# Surrogate-model predictions for real and hypothetical materials

crystal & theory & remark & ΔE$_{f}$ [eV/atom] \\
\hline
amorphous Y$_{2}$O$_{3}$–ZrO$_{2}$–SrO–SiO$_{2}$ (48.1 mol% Y$_{2}$O$_{3}$, 28.1 mol% ZrO$_{2}$, 14.8 mol% SrO, 8.9 mol% SiO$_{2}$) & ML-r2SCAN+rVV10 & a learned potential made the glass & -3.71 \\